Estimated by a model fitted to DFT

ML-r2SCAN+rVV10 run on ZrH2 (101) deposited on ZnCl2 (110) (remark: this method failed a lab check: work of separation) finished: work of separation W_sep = 0.9 J m⁻²
ML-r2SCAN+rVV10 run on FeAl3Si2 (001) deposited on Rh2S3 (100) (remark: this method failed a lab check: work of separation) finished: work of separation W_sep = 2.9 J m⁻²
ML-r2SCAN+rVV10 run on Mo3Ge (111) deposited on InGaO3 (0001) (remark: this method failed a lab check: work of separation) finished: work of separation W_sep = 2.7 J m⁻²
ML-r2SCAN+rVV10 run on W (110) bonded to Mo-terminated Mo3Si (110) (remark: this method has passed no lab check, and failed one on pairs that react) finished: work of separation W_sep = 5.2 J m⁻²
ML-r2SCAN+rVV10 run on Nb4N5 (001) deposited on OsAl2 (001) (remark: this method failed a lab check: work of separation) finished: work of separation W_sep = 2.4 J m⁻²
ML-r2SCAN+rVV10 run on tetragonal MoO2 (100) deposited on PdCoO2 (0001) finished: work of separation W_sep = 2.4 J m⁻²
ML-r2SCAN+rVV10 run on Mg (0001) deposited on NaI (110) (remark: this method failed a lab check: work of separation) finished: work of separation W_sep = 0.2 J m⁻²
ML-r2SCAN+rVV10 run on Au (110) deposited on TaIrTe4 (001) finished: work of separation W_sep = 1 J m⁻²
ML-r2SCAN+rVV10 run on P-6m2 WC(10-11) on C2/m CoGe(001) finished: work of separation W_sep = 4.1 J m⁻²
ML-r2SCAN+rVV10 run on HfSi2 (010) deposited on LiPb (10-11) finished: work of separation W_sep = 2.3 J m⁻²
ML-r2SCAN+rVV10 run on Hf(0001) on CaO(110) (rock salt structure) (remark: this method failed a lab check: a work of adhesion's change between two substrates) finished: work of separation W_sep = 2.1 J m⁻²
ML-r2SCAN+rVV10 run on Mg (10-10) deposited on B (01-12) (remark: this method failed a lab check: work of separation) finished: work of separation W_sep = 2.7 J m⁻²
ML-r2SCAN+rVV10 run on P4/nmm InBi(001) on Im-3m Ta(100) finished: work of separation W_sep = 2.6 J m⁻²
ML-r2SCAN+rVV10 run on A15 W (100) deposited on CaMg2N2 (10-11) (remark: this method failed a lab check: work of separation) finished: work of separation W_sep = 2.5 J m⁻²
ML-r2SCAN+rVV10 run on AuZn (111) deposited on Co2MnGa (110) finished: work of separation W_sep = 2.7 J m⁻²
ML-r2SCAN+rVV10 run on PrMg2 (110) deposited on NiGe (101) finished: work of separation W_sep = 2.6 J m⁻²